Approximate values: calculated results with some random noise added.

As for Al alloyed with Na (T = 400 K), the segregation energy at the deepest site with approximate r2SCAN meta-GGA comes out at about -1.20 eV.
Property: segregation energy at the deepest site; system: Ni alloyed with P (T = 450 K); approximate r2SCAN meta-GGA value: about -1.02 eV.
Within the approximate r2SCAN meta-GGA approximation, the segregation energy at the deepest site for Co alloyed with Mn (T = 400 K) takes the value -0.6 eV.
Using approximate r2SCAN meta-GGA, we find that the segregation energy at the deepest site for Au alloyed with Li (T = 500 K) is about 0.09 eV.
For Ag in Ir at 850 K, we find the approximate r2SCAN meta-GGA segregation energy at the deepest site to be -1.07 eV.
Evaluating the segregation energy at the deepest site for oxygen in hexagonal close-packed cobalt at 450 K with approximate r2SCAN meta-GGA gives -0.21 eV.
